Estimates for ideal, clean interfaces

film of I4/mmm HfH2(112) on Pnma SrY2O4(001)
functional: surrogate r2SCAN+rVV10
remark: this method failed a lab check: work of separation
work of separation: 1.65 J/m²

film of P6_3/mmc Cd(10-10) on R-3m B13C2(01-15)
functional: surrogate r2SCAN+rVV10
work of separation: 1.91 J/m²